Approximate values: calculated results with some random noise added.

For reference, the approximate HSE06 + spin-orbit coupling electron barrier from the first layer into the second layer for InAs0.125P0.875/In0.5625Ga0.4375As on InP(001) is about -0.1 eV.
Evaluating the electron barrier from the first layer into the second layer for β-Al1.5In0.25Ga0.25O3/β-Al1.5In0.5O3 on β-Ga2O3(001) with approximate dielectric-dependent hybrid + spin-orbit coupling gives -0.08 eV.
Turning to SrZrO3/KNbO3 on SrSn0.75Ti0.25O3(001) (remark: this method failed a lab check: barrier for electrons), the approximate dielectric-dependent hybrid + spin-orbit coupling electron barrier from the first layer into the second layer amounts to about -2.51 eV.
Next is a SiGe (Ge content 40.625%)/SiGe (Ge content 53.125%) heterostructure on Si0.4375Ge0.5625(001), where approximate HSE06 + spin-orbit coupling puts the electron barrier from the first layer into the second layer at -0.09 eV.
[approximate HSE06 + spin-orbit coupling] The electron barrier from the first layer into the second layer for a HgZnTe (Hg content 31.25%)/Zn0.5625Mg0.4375Se0.125Te0.875 heterostructure on GaSb(001) is 0.91 eV.
System: a GaAsP (P content 75%)/GaAsSb (Sb content 6.25%) heterostructure on GaAs0.375P0.625(001); functional: approximate HSE06 + spin-orbit coupling; electron barrier from the first layer into the second layer: -0.22 eV.
In the case of a Hg0.125Zn0.875S0.1875Se0.8125/CdS heterostructure on GaAs(001), the electron barrier from the first layer into the second layer from approximate HSE06 + spin-orbit coupling is about -0.50 eV.
Within approximate HSE06 + spin-orbit coupling, the electron barrier from the first layer into the second layer for a GaAs/GaAsSb (Sb content 31.25%) heterostructure on GaAs(001) comes to 0.04 eV.
